Learned estimates of DFT results for known or invented materials.

| formula | symmetry | case | functional | average electron effective mass [m_e] |
|---|---|---|---|---|
| CaTiF5 | P21/c | - | ML-r2SCAN+U | 17 |
| W3Bi2O12 | Pca21, no. 29 | - | ML-r2SCAN, without spin-orbit coupling, over all directions | 2.2 |
| KH2F3 | C2/c, no. 15 | - | ML-r²SCAN | 0.6 |
| C13H18N2O3Sn | P-1, no. 2 | - | ML-r2SCAN+rVV10 | 6 |
| SrSeF | C2/m, no. 12 | - | ML-r²SCAN | 1.4 |
| Tm2GeTe4 | Pnma | - | ML-r2SCAN+rVV10 | 0.5 |
| Be2ZnSe3 | P31, no. 144 | - | ML-r2SCAN+rVV10 | 0.4 |
| GaTeO3Br | P21/c, no. 14 | - | ML-r2SCAN+rVV10 | 1.6 |
| NaYO2 | Pmn21, no. 31 | - | ML-r2SCAN+rVV10 | 0.5 |
| Cd3ClF5 | P2/m, no. 10 | - | ML-r2SCAN+rVV10 | 0.4 |
| Ni3Cu3In2B2O12 | Pmmm, no. 47 | - | ML-r2SCAN+U | 4 |
| TlScBr6 | C2, no. 5 | - | ML-r2SCAN+rVV10 | 1.0 |
| Mg4Rb3Br3Cl12 | P2/m, no. 10 | - | ML-r2SCAN+rVV10 | 3 |
| CrAlO4F | P63/mmc, no. 194 | - | ML-r2SCAN+rVV10 | 5 |
| InMg2PN4 | I-4, no. 82 | - | ML-HSE06 with spin-orbit coupling where it matters, over all directions | 0.3 |
| HfInPSe6 | C2/m, no. 12 | - | ML-r2SCAN+rVV10 | 0.4 |
| IrF5 | I4/m | - | ML-r2SCAN+rVV10 | 21 |
| rubidium metatitanate (Rb2TiO3) | Cmce, no. 64 | - | ML-r2SCAN+U | 2.5 |
| CuCaBaF6 | P-31c | - | ML-r2SCAN+U | 48 |
| TaSr2N3 | Cmc21, no. 36 | - | ML-r²SCAN | 0.7 |
| AgRbGeF6 | P312, no. 149 | - | ML-r²SCAN | 0.6 |
| GaScMnTe3 | P21/m, no. 11 | - | ML-r2SCAN+rVV10 | 1.0 |
| Hg8Cd7ZnS16 | P1, no. 1 | carriers: both | ML-HSE06 with spin-orbit coupling where it matters, over all directions | 0.12 |
| As4H5C10N6Cl5O5 | C2/c | - | ML-r²SCAN | 6 |
| K2CdSbS4H | P-1, no. 2 | - | ML-r²SCAN | 1.1 |
| Nb5Mn2YRb7O27 | P2/c, no. 13 | - | ML-r²SCAN | 17 |
| Ni2TiMgSb2 | I-42d, no. 122 | - | ML-r²SCAN | 1.1 |
| AlInH2Cl2O2 | C2/m | - | ML-r²SCAN | 0.8 |
| NiYAs | F-43m, no. 216 | - | ML-r²SCAN | 0.7 |
| Mg2BaAsP | P3m1, no. 156 | - | ML-r²SCAN | 0.4 |
| Cs2InBr5 | Pnma | - | ML-r2SCAN+rVV10 | 0.6 |
| C16H14N2O3S2 | P-1, no. 2 | - | ML-r2SCAN+rVV10 | 7 |